Tl(0001) on MoC(10−11) (tungsten carbide structure); ML-r²SCAN+rVV10 (remark: this method failed a lab check); work of separation 1.66 J/m²
Al16Ge8Se7S [I-4]; ML-r²SCANh; energy of formation -0.46 eV/atom
ZnSnSb2(100) with a Hf(0001) overlayer; ML-r²SCAN+rVV10 (remark: this method failed a lab check); work of separation 2.35 J/m²
Sr2CdI6 [P-3]; ML-r²SCAN+rVV10; hole mass 1.83 m_e
amorphous Ta38Al30Si19Zr13 oxide; ML-r²SCAN+rVV10 (remark: a learned potential made the glass); Young's modulus 97 GPa
(100)-oriented Bi2(SO4)(SO3)2 surface [C2/c]; ML-r2SCAN; ionization energy 7.53 eV
Na6La3Pu3Pa2S17 [P42cm]; ML-HSE06 with spin-orbit coupling where it matters, averaged at 300 K, over all directions; mean hole mass in HSE06 9.1 mₑ
AgErP2S6 [P-1], (011) surface; ML-r2SCAN (remark: 4f levels left out); ionization energy 6.19 eV
LiTa3O8 [C2/c], Ti on Ta's site, in the growth that favours it most; ML-r²SCAN with HSE06 band edges (remark: further charges may be stable); formation energy with Fermi level in mid gap 0.46 eV
Co(10-10)–1L h-BN interface; ML-r²SCAN+rVV10 with HSE06 band edges (remark: this method failed a lab check); electron barrier 2.43 eV
Ge/AlAs1−xPx (x = 0.375) heterojunction, coherently strained to (001)-oriented GaAs; ML-HSE06+SOC (remark: this method failed a lab check); hole barrier from the first layer into the second 1.36 eV
PdTi2O6 [P42/mnm], Pd vacancy; ML-r²SCAN with HSE06 band edges (remark: further charges may be stable); transition level above valence band (+1/0) 0.89 eV